Source of all values: a machine-learned model estimating the named method's output, not calculations or measurements. Some random noise has been added.

For the pair dissociation energy (energy needed to split the neutral pair into isolated neutral defects) for interstitial H directly beside the Sr-on-Ge substitution in rutile GeO2, the surrogate HSE06 value is 3.9 eV.
With exchange and correlation described by surrogate HSE06, the complex binding energy (sum of the two neutral formation energies minus that of the neutral pair) for Ca at a site normally held by Si with a single Cr atom replacing Si as its nearest neighbour in SiGe, ordered as zinc blende (the real alloy is random) is 1.33 eV.
In the case of a layer of Co(0001) on a substrate of PtCoO2(01-12) (delafossite structure) with Cl at an areal density of 4.3 nm^-2 sandwiched between them (remark: not checked against measurements), the relaxed film-substrate work of separation from surrogate r2SCAN is about 0.34 J/m².
Entry for a complex of a single vanadium atom replacing W and the O-on-Se substitution at nearest-neighbour separation in WSe2 (P63/mmc) (remark: all defects neutral): surrogate HSE06 defect-defect binding energy = 0.0 eV.
